Values estimated by a neural network (not first-principles results)

Calculations on La$_4$Mn$_3$Co$_2$Sb$_3$Ir$_3$O$_{26}$ [P2$_1$/c] (T = 300 K) with ML-r2SCAN+U yield a frequency at which the normalised accumulated lattice thermal conductivity reaches 90% of 143 1/cm. Calculations on LaYB$_6$F$_{24}$ [R-3] (T = 300 K) with ML-r²SCAN yield a frequency at which the normalised accumulated lattice thermal conductivity reaches 90% of 209 1/cm. With ML-r²SCAN, we obtain for Fe$_3$AlLi$_9$S$_{10}$ [P2$_1$/c] (T = 300 K) a frequency at which the normalised accumulated lattice thermal conductivity reaches 90% of 105 1/cm. With ML-r²SCAN, we obtain for scandium niobate [C2/c] (T = 300 K) a frequency at which the normalised accumulated lattice thermal conductivity reaches 90% of 356 1/cm. With ML-r²SCAN, we obtain for KSbO [P21/c] (at 300 K) a frequency at which the normalised accumulated lattice thermal conductivity reaches 90% of 113 1/cm. With ML-r²SCAN, we obtain for Y4CrCoTe4O4 [P-1] (at 300 K) a frequency at which the normalised accumulated lattice thermal conductivity reaches 90% of 248 1/cm. Calculations on Ta$_2$CoMg$_2$S$_8$ [C2/c] (T = 300 K) with ML-r2SCAN+U yield a frequency at which the normalised accumulated lattice thermal conductivity reaches 90% of 123 1/cm. With ML-r2SCAN+U, we obtain for RbCrS$_2$O$_8$ [Fd-3] (T = 300 K) a frequency at which the normalised accumulated lattice thermal conductivity reaches 90% of 299 1/cm. Calculations on Ba2Pd3O8 [R-3m] (at 300 K) with ML-r²SCAN yield a frequency at which the normalised accumulated lattice thermal conductivity reaches 90% of 206 1/cm. Calculations on La3BeCrS7 [P63] (at 300 K) with ML-r²SCAN yield a frequency at which the normalised accumulated lattice thermal conductivity reaches 90% of 132 1/cm. Calculations on BCAO [R-3] (T = 300 K) with ML-r2SCAN+U yield a frequency at which the normalised accumulated lattice thermal conductivity reaches 90% of 226 1/cm. With ML-r2SCAN+U, we obtain for TaTi$_3$FeO$_{10}$ [C2/m] (T = 300 K) a frequency at which the normalised accumulated lattice thermal conductivity reaches 90% of 268 1/cm. With ML-r2SCAN+U, we obtain for Ca$_2$MgO$_5$ [Cmcm] (T = 300 K) a frequency at which the normalised accumulated lattice thermal conductivity reaches 90% of 235 1/cm. With ML-r²SCAN, we obtain for ZnAg$_2$SiS$_4$ [I-42m] (T = 300 K) a frequency at which the normalised accumulated lattice thermal conductivity reaches 90% of 158 1/cm. Calculations on Ga5NiAgSb3S6O8 [C2] (at 300 K) with ML-r²SCAN yield a frequency at which the normalised accumulated lattice thermal conductivity reaches 90% of 145 1/cm. Calculations on ScYLi$_2$C$_2$ [P-4m2] (T = 300 K) with ML-r²SCAN yield a frequency at which the normalised accumulated lattice thermal conductivity reaches 90% of 250 1/cm. Calculations on BaLiAs [Pnma] (T = 300 K) with ML-r2SCAN+rVV10 yield a frequency at which the normalised accumulated lattice thermal conductivity reaches 90% of 102 1/cm. With ML-r2SCAN+U, we obtain for MnEu$_2$Si$_2$O$_7$ [P-42$_1$m] (T = 300 K) a frequency at which the normalised accumulated lattice thermal conductivity reaches 90% of 175 1/cm. With ML-r²SCAN, we obtain for TiMgN$_2$ [I4$_1$/amd] (T = 300 K) a frequency at which the normalised accumulated lattice thermal conductivity reaches 90% of 351 1/cm. Calculations on V$_5$Tm$_2$KSe$_8$S$_3$ [Cm] (T = 300 K) with ML-r²SCAN yield a frequency at which the normalised accumulated lattice thermal conductivity reaches 90% of 112 1/cm. Calculations on CaRuBr6 [P-3] (at 300 K) with ML-r²SCAN yield a frequency at which the normalised accumulated lattice thermal conductivity reaches 90% of 71.8 1/cm. With ML-r²SCAN, we obtain for Hf7SnO16 [I-4m2] (at 300 K) a frequency at which the normalised accumulated lattice thermal conductivity reaches 90% of 398 1/cm. Calculations on PtMgSr$_3$O$_6$ [C2/c] (T = 300 K) with ML-r²SCAN yield a frequency at which the normalised accumulated lattice thermal conductivity reaches 90% of 175 1/cm. With ML-r2SCAN+U, we obtain for Cu$_3$NiO$_6$H$_6$I$_2$ [R-3m] (T = 300 K) a frequency at which the normalised accumulated lattice thermal conductivity reaches 90% of 115 1/cm.